Surrogate-model predictions

When Nb₂AlC(0001)/SiC₂N₄(111) is calculated with ML-r2SCAN+rVV10 (remark: this method failed a lab check: work of separation), the work of separation is 2.29 J/m².